Surrogate-model predictions

When a Cl$_{\mathrm{i}}$-Cl$_{\mathrm{i}}$ pair in rhombohedral LaAlO$_3$ in R-3c, #167 is calculated with ML-predicted HSE06 (remark: shallow levels aren't counted), the double acceptor level (-1/-2) below E$_c$ is 1.88 eV.
When a Fe$_{\mathrm{i}}$-N$_{\mathrm{O}}$ pair in anatase TiO$_2$ in I4$_1$/amd, #141 is calculated with ML-predicted HSE06 (remark: shallow levels aren't counted), the transition level (+8/+7) below E$_c$ is 2.66 eV.